Estimated by a model fitted to DFT

Within ML-predicted r2SCAN+rVV10, P6_3/mmc Ru(0001)/Pm-3m TbMg(100) is found to have a work of separation of 3.72 J/m².